ML-r2SCAN+rVV10 gives Pm-3m PrMg(110) on P4/mmm YCu(112) (remark: this method failed a lab check) a work of separation of 2.00 J/m².

ML-r²SCAN predicts that the (001) surface of NdMnIrSi2 (P4/nmm) has a surface energy of 1.76 J/m².

ML-r²SCAN predicts that the (311) surface of Ca2NbO3N (Cmcm) (from the bulk band edges) has an ionization potential of 4.27 eV.

ML-r²SCAN predicts that amorphous Ti52Pd26Ba22 oxide (remark: a learned potential made the glass) has a static dielectric constant of 20.2.

ML-r2SCAN+rVV10 predicts that Na16Mg4Te3WO24 (C2/c) has a bulk modulus of 87 GPa.

ML-r2SCAN+U gives Mn4Ni4HgI2Br14 (Cc) an estimated band gap of 1.80 eV.

ML-r²SCAN predicts that Hf7Fe4Ni3Ag2Pd4 (I4/mmm) has a plasma frequency of 3.16 eV.

ML-HSE06 predicts that Ba2Ag2HgBi3As (R-3m) has an estimated band gap of 0.00 eV.

ML-r2SCAN+U gives TlCoAsO4 (P21) a bulk modulus of 33.6 GPa.

ML-GGA-PBEsol gives Y7ThNb7SiO32 (P1) a bulk modulus of 153 GPa.

ML-r2SCAN+rVV10 with HSE06 band edges predicts that pyrite-type PdAs2(100)/TiO2(101) (I41/amd) (remark: this method failed a lab check) has an electron barrier of 0.22 eV.

ML-r²SCAN predicts that Ra6AlIr2O12 (C2/m) (remark: without LO-TO splitting) has a highest zone-center phonon frequency of 707 cm⁻¹.

an ML model of a dielectric-dependent hybrid with spin–orbit coupling gives the β-Ga2O3/β-(AlxGa1−x)2O3 (x = 0.125) heterojunction on β-Al1.25Ga0.75O3(001) (remark: this method failed a lab check) a hole barrier from the first layer into the second of 0.00 eV.

ML-r²SCAN gives neodymium(III) oxide (R-3c) (temp. 300 K) an isotopically pure lattice thermal conductivity of 9.0 W/(m K).

an ML model of the study of a defect (r2SCAN, against HSE06's band edges) predicts that a substitutional Au impurity at the Al site in Bi2Al4O9 (Pbam) (remark: further charges may be stable) has a defect's formation energy in mid-gap, under the growth that favours it of 2.49 eV.

ML-r2SCAN+rVV10 with HSE06 band edges predicts that a Pd(111) contact to single-layer PtTe2 (remark: this method failed a lab check) has an electron barrier of 1.03 eV.

ML-r2SCAN with HSE06 band edges gives InAlP2(001) contacted by YCu2 (remark: this method failed a lab check) an electron barrier of 0.78 eV.

ML-r2SCAN+rVV10 gives the (111) surface of W3Ge2 (P4/mbm) a work function of 4.62 eV.

ML-r2SCAN+rVV10 with HSE06 band edges gives antisite S on the Mo sublattice in MoOS (R3m) (remark: further charges may be stable) a transition level above valence band (0/-1) of 0.75 eV.

ML-r2SCAN+rVV10 with HSE06 band edges predicts that tetragonal Ti5Si4(100)/t-HfO2(001) (remark: this method failed a lab check) has an electron barrier of 1.58 eV.

ML-HSE06 with spin–orbit coupling predicts that In0.75Al0.0625Ga0.1875P/In0.125Ga0.875As0.6875Sb0.3125 on InAs(110) (remark: this method failed a lab check) has a hole barrier from the first layer into the second of -0.61 eV.

ML-r2SCAN with HSE06 band edges predicts that a substitutional Pb impurity at the Bi site in orthorhombic bismuth metasilicate (Cmc21) (remark: further charges may be stable) has a transition level above valence band (0/-1) of 1.08 eV.

ML-r²SCAN gives Fe45Co33P22 metallic glass (at.%) (remark: a learned potential made the glass) a formation energy of -0.14 eV/atom.

ML-r2SCAN+rVV10 gives a-Sn4Ge19As21Te56 (at.%) (remark: a learned potential made the glass) a formation energy of 0.07 eV/atom.